Machine-learning estimates, not calculations

When the cubic InTe(111)/orthorhombic ZrPtGe(100) interface is calculated with surrogate r2SCAN+rVV10, the work of separation (WoS) is 2.54 J m⁻².
We ran surrogate r2SCAN+rVV10 on the interface between Pd(001) and Zr-terminated Zr2SnC(0001) (211 MAX structure) (remark: this method has passed no lab check, and failed one on pairs that react) and found that its interfacial cleavage energy is 5.39 J m⁻².
We ran surrogate r2SCAN+rVV10 on the trigonal Ho2O2Se(0001)/cubic AlP(111)B interface and found that its work of separation (WoS) is 1.14 J m⁻².
When the cubic ThSe(100)/hexagonal LaCu2(10-11) interface is calculated with surrogate r2SCAN+rVV10, the work of separation (WoS) is 1.33 J m⁻².
When Pnnm CrB4(101) on Pm-3m TbMg(100) is calculated with surrogate r2SCAN+rVV10, the work of separation (WoS) is 3.71 J m⁻².
We ran surrogate r2SCAN+rVV10 on the hexagonal Zr5Al3C(0001)/cubic Ni(111) interface and found that its work of separation (WoS) is 4.03 J m⁻².
We ran surrogate r2SCAN+rVV10 on the cubic MgAg(111)/rhombohedral In6WO12(0001) interface (remark: this method failed a lab check: work of separation) and found that its work of separation (WoS) is 1.59 J m⁻².
We ran surrogate r2SCAN+rVV10 on the orthorhombic W2C(010)/hexagonal GaS(0001) interface (remark: this method failed a lab check: work of separation) and found that its work of separation (WoS) is 1.19 J m⁻².
When Fd-3m ZnCr2O4(110) on F-43m TiCoSb(110) is calculated with surrogate r2SCAN+rVV10, the work of separation (WoS) is 2.48 J m⁻².
When Sn(100) on HfO2(111) (baddeleyite structure) is calculated with surrogate r2SCAN+rVV10 (remark: this method failed a lab check: a work of adhesion's change between two substrates), the interfacial cleavage energy is 0.48 J m⁻².
We ran surrogate r2SCAN+rVV10 on the trigonal MgAl2C2(0001)/tetragonal PrOI(001) interface and found that its work of separation (WoS) is 0.25 J m⁻².
We ran surrogate r2SCAN+rVV10 on the tetragonal Ni2B(110)/tetragonal Cu2ZnGeS4(001) interface (remark: this method failed a lab check: work of separation) and found that its work of separation (WoS) is 2.05 J m⁻².
When the interface between Ru(0001) and OsO2(101) (rutile structure) is calculated with surrogate r2SCAN+rVV10 (remark: this method has passed no lab check, and failed one on pairs that react), the interfacial cleavage energy is 3.32 J m⁻².
We ran surrogate r2SCAN+rVV10 on the cubic TmIn3(100)/monoclinic La2SiO5(100) interface (remark: this method failed a lab check: work of separation) and found that its work of separation (WoS) is 1.1 J m⁻².
When the cubic Ti3InN(111)/monoclinic ZrTe3(001) interface is calculated with surrogate r2SCAN+rVV10, the work of separation (WoS) is 1.65 J m⁻².
When the orthorhombic LaGaO3(100)/cubic Si(110) interface is calculated with surrogate r2SCAN+rVV10, the work of separation (WoS) is 2.03 J m⁻².
When the hexagonal InGaO3(0001)/cubic TiCoSb(110) interface is calculated with surrogate r2SCAN+rVV10, the work of separation (WoS) is 2.2 J m⁻².
We ran surrogate r2SCAN+rVV10 on the tetragonal FeNi(101)/tetragonal TaNi2(001) interface and found that its work of separation (WoS) is 4.34 J m⁻².
We ran surrogate r2SCAN+rVV10 on the rhombohedral PdCoO2(0001)/monoclinic Pt3Si(11-1) interface and found that its work of separation (WoS) is 4.56 J m⁻².
When the cubic K2Pt(111)/hexagonal CdBr2(0001) interface is calculated with surrogate r2SCAN+rVV10, the work of separation (WoS) is 0.23 J m⁻².
We ran surrogate r2SCAN+rVV10 on the cubic CrN(100)/cubic ZnFe2O4(100) interface and found that its work of separation (WoS) is 2.09 J m⁻².
We ran surrogate r2SCAN+rVV10 on the rhombohedral Ni3Se2(01-12)/tetragonal CoPt(100) interface and found that its work of separation (WoS) is 2.34 J m⁻².
We ran surrogate r2SCAN+rVV10 on the tetragonal SrGa4(112)/orthorhombic Ba2PdF6(100) interface (remark: this method failed a lab check: work of separation) and found that its work of separation (WoS) is 1.1 J m⁻².
When I4/mmm Mn2Au(001) on Pm-3m YPd3(110) is calculated with surrogate r2SCAN+rVV10, the work of separation (WoS) is 3.3 J m⁻².
We ran surrogate r2SCAN+rVV10 on the cubic VTc(100)/tetragonal TaP(001) interface and found that its work of separation (WoS) is 4.93 J m⁻².
When the tetragonal WB(001)/tetragonal SrNb4O6(001) interface is calculated with surrogate r2SCAN+rVV10, the work of separation (WoS) is 1.53 J m⁻².
When the rhombohedral MoB2(10-14)/hexagonal Re(0001) interface is calculated with surrogate r2SCAN+rVV10, the work of separation (WoS) is 4.41 J m⁻².
We ran surrogate r2SCAN+rVV10 on the trigonal MgO2H2(0001)/hexagonal Li3P(0001) interface and found that its work of separation (WoS) is 0.59 J m⁻².
When the cubic LuMg(110)/tetragonal Sm2O2Te(103) interface is calculated with surrogate r2SCAN+rVV10 (remark: this method failed a lab check: work of separation), the work of separation (WoS) is 1.65 J m⁻².
When the hexagonal MoP(0001)/GaSe(0001) [P-6m2] interface is calculated with surrogate r2SCAN+rVV10 (remark: this method failed a lab check: work of separation), the work of separation (WoS) is 1.57 J m⁻².
When the tetragonal SrNb4O6(001)/tetragonal In(110) interface is calculated with surrogate r2SCAN+rVV10, the work of separation (WoS) is 0.88 J m⁻².
When the cubic Mg3P2(110)/tetragonal AgGaS2(101) interface is calculated with surrogate r2SCAN+rVV10, the work of separation (WoS) is 1.22 J m⁻².